Estimates for ideal, clean interfaces

ScSi(010)/CaAgP(10-10) by ML-estimated r²SCAN+rVV10 (remark: this method failed a lab check: work of separation) → work of separation 1.92 J m⁻²
Mo5Si3(110)/V2C(010) by ML-estimated r²SCAN+rVV10 → work of separation 5 J m⁻²
Tb(10-11)/MgO(100) by ML-estimated r²SCAN+rVV10 (remark: this method failed a lab check: work of separation) → work of separation 0.83 J m⁻²
Cmce Ga(100) on Pnma Pt3Ge2(100) by ML-estimated r²SCAN+rVV10 → work of separation 2.76 J m⁻²